A machine-learned model estimated all of the following values to approximate the stated functional; they are not calculations or measurements. Some random noise has been added.

We report the estimated hybrid DFT (HSE06) binding energy (positive if bound) for neutral pair from neutral constituents for the Si-Li pair (Si_O–Li_i) in cubic O3Sc2 as 2.4 eV.
The binding energy of the complex (> 0 is attractive) for neutral defects obtained with estimated hybrid DFT (HSE06) for Al on Si's site next to interstitial Ru in diamond cubic Si (Fd-3m) is 1.68 eV.
The binding energy (positive if they attract) (between neutral defects) that estimated hybrid DFT (HSE06) assigns to the Ta_i–As_O pair in rutile GeO2 (P42/mnm) is about 2.29 eV.
Method: estimated DFT (r2SCAN); property: relaxed separation energy per unit area; structure: a layer of silver (111) on a substrate of rutile-type osmium dioxide (101) with an amount of Al equivalent to 0.92 ML sandwiched between them (remark: not checked against measurements); value: 1.9 J/m^2.
In the case of a vacant Ti site next to Mo in an interstitial position in anatase (TiO<sub>2</sub>), the pair binding energy (positive if bound) for neutral pair from neutral constituents from estimated hybrid DFT (HSE06) is 9.30 eV.
In the estimated DFT (r2SCAN) description of Cu3Au (111)/rutile-type iridium oxide (110) with C impurities at 5.8e14 cm⁻² between film and substrate (remark: not checked against measurements), the interfacial work of separation is 1.4 J/m^2.
Within the estimated hybrid DFT (HSE06) approximation, the association energy for neutral pair from neutral constituents (positive = bound) for a vacancy of Si next to Na on Si's site in HfSiO4 (I41/amd) takes the value about 1.5 eV.
Evaluating the relaxed separation work (lower of the values for leaving the impurity on the film or on the substrate) for the aluminum (111)/B-terminated aluminium diboride-type tantalum diboride (0001) junction incorporating 1.7e14 F atoms per square centimetre (remark: this method has passed no lab check, and failed one on pairs that react) with estimated r2SCAN+rVV10 gives 1.9 J/m^2.
The entry for Zn on the Ge sublattice placed at the erbium arsenide-on-germanium (110) interface (remark: an idealized interface) records the estimated DFT (r2SCAN) minimum segregation energy (interface minus semiconductor interior, at the most favourable site) as -1.3 eV.
Result for the antimony (0001)/alumina (0001) (corundum type) interface with 13.1 atoms of F per square nanometre (remark: not checked against measurements), estimated DFT (r2SCAN) level, film-substrate work of separation (including relaxation, with the impurity remaining on the surface where it is more stable): about 1.03 J/m^2.
Modelling an interstitial Ni atom sitting between the lanthanum film and the silicon (001) surface (remark: an idealized interface) with estimated DFT (r2SCAN), one finds that the segregation energy (negative when the best interface site is more stable than a site inside the semiconductor) is about -1.5 eV.
Method: estimated hybrid DFT (HSE06); property: binding energy (neutral pair from neutral constituents, positive if bound); structure: a defect pair of an Ag-for-Si substitution and a B-for-Ge substitution in zincblende SiGe (alloy in an ordered configuration); value: about 0.5 eV.
In estimated hybrid DFT (HSE06), the binding energy of the complex (isolated defects minus complex) for neutral pair from neutral constituents associated with the (Mo_{i}–O_{i}) defect complex in cassiterite (SnO2) is about 3.22 eV.
